Formula, Space group, System, Method, E_m [eV]
Rb2Mg2W3O12, P213, "W migration by the interstitial mechanism, charge: 2, path: the easiest", ML-HSE06 on a learned potential's paths, 1.6
Ac2S3, R-3c, "Ac interstitial migration, ion charge: 3, path: the easiest", ML-HSE06 on a learned potential's paths, 1.6
orthorhombic MnSb2S4, -, "S interstitial migration, path: the easiest", ML-r²SCAN+rVV10 on a learned potential's paths, 0.6
C14F14AgN5O3, P2/c, "migration of the Ag vacancy, ion charge: 1, path: the easiest", ML-r²SCAN+rVV10 on a learned potential's paths, 1.1
Y6TeO12, R-3, "migration of the Y vacancy, ion charge: 3, path: the easiest", ML-HSE06 on a learned potential's paths, 2.8
ordered Ba0.25Sr0.25Ca0.5Te, R32, "Ba interstitial migration, ion charge: 1, path: the easiest", ML-r²SCAN+rVV10 on a learned potential's paths, 0.6
Nb2Zn5Al, P4/mmm, "migration of the Nb vacancy, path: the easiest", ML-r²SCAN on a learned potential's paths, 2.6
Y4GeC7, I212121, "migration of the C vacancy, path: the easiest", ML-r²SCAN on a learned potential's paths, 1.4
La6WO12, R-3, "migration of the O vacancy, ion charge: -2, path: the easiest", ML-r²SCAN on a learned potential's paths, 0.9
ZrPtRu2C, P4/mmm, "migration of the Ru vacancy, path: the easiest", ML-r²SCAN on a learned potential's paths, 3.0
TiRe2, Cmcm, "Re interstitial migration, path: the easiest", ML-r²SCAN on a learned potential's paths, 0.5
Ir3Sn, Pm-3m, "migration of the Ir vacancy, path: the easiest", ML-r²SCAN on a learned potential's paths, 2.2
Sm2O2(CN2), P-3m1, "migration of the O vacancy, ion charge: -2, path: the easiest", ML-r²SCAN on a learned potential's paths, 0.6
Mn2CoAu, P4/mmm, "migration of the Au vacancy, path: the easiest", ML-r²SCAN on a learned potential's paths, 1.2
La2S3, Fddd, "S migration by the vacancy mechanism, charge: -2, path: the easiest", ML-r²SCAN on a learned potential's paths, 1.2
La8VW3O24, R3, "migration of the O vacancy, ion charge: -2, path: the easiest", ML-r²SCAN on a learned potential's paths, 0.8
Cu2Sc2O5, I41/amd, "O migration by the vacancy mechanism, charge: 3, path: the easiest", ML-HSE06 on a learned potential's paths, 0.6
Y2AsSe, P63/mmc, "migration of the Se vacancy, path: the easiest", ML-r²SCAN on a learned potential's paths, 2.5
MnFe3Ga2, P-3m1, "Fe interstitial migration, path: the easiest", ML-r²SCAN on a learned potential's paths, 0.4
SrV2Se4, Pm, "migration of the Sr vacancy, ion charge: 1, path: the easiest", ML-r²SCAN on a learned potential's paths, 0.9
Sn2Sc2O7, Fd-3m, "Sc migration by the interstitial mechanism, charge: 3, path: the easiest", ML-HSE06 on a learned potential's paths, 1.7
CaTiO3, R-3, "Ca migration by the vacancy mechanism, charge: 2, path: the easiest", ML-HSE06 on a learned potential's paths, 1.0
Cu2NiO3, Pmmn, "migration of the Ni vacancy, ion charge: 2, path: the easiest", ML-HSE06 on a learned potential's paths, 1.4
Ba4Ge7B2, P-4m2, "Ba interstitial migration, path: the easiest", ML-r²SCAN on a learned potential's paths, 0.5
rock-salt MgO, -, "migration of the Mg vacancy, ion charge: 2, path: the easiest", ML-r²SCAN+U on a learned potential's paths, 2.2
VSi2, P63/mmc, "migration of the Si vacancy, path: the easiest", ML-r²SCAN on a learned potential's paths, 0.4
Mg2C3, C2/m, "Mg interstitial migration, ion charge: 2, path: the easiest", ML-HSE06 on a learned potential's paths, 0.4
WCo3, Pm-3m, "Co migration by the vacancy mechanism, path: the easiest", ML-r²SCAN on a learned potential's paths, 1.8
YSbSe, Pnma, "Se migration by the vacancy mechanism, path: the easiest", ML-r²SCAN on a learned potential's paths, 1.5
YMg3Co8, R3m, "migration of the Y vacancy, path: the easiest", ML-r²SCAN on a learned potential's paths, 1.1
Mg2NbIr, F-43m, "Nb interstitial migration, ion charge: 1, path: the easiest", ML-HSE06 on a learned potential's paths, 0.7
CaPd2Cu3, Pba2, "Cu migration by the vacancy mechanism, path: the easiest", ML-r²SCAN on a learned potential's paths, 0.8